{"compound": "monoclinic C8H18N3S3V(11-2) surface", "space_group": "P21", "method": "ML-DFT-r2SCAN", "ionization energy [eV]": 5.0}
{"compound": "monoclinic Ca3Tl4O9(100) surface", "space_group": "Cm", "method": "ML-DFT-r2SCAN", "ionization energy [eV]": 5.5}